ML estimates for known or invented materials:

Task: estimate the ML-r²SCAN result for Zn2Mg2Y3ClO8 (P3_121).
Answer: distance to the next conduction band 1.15 eV

Q: What does ML-r²SCAN give for MnMg3Te4 (P-4m2)?
A: The largest harvesting figure is 0.26 GPa.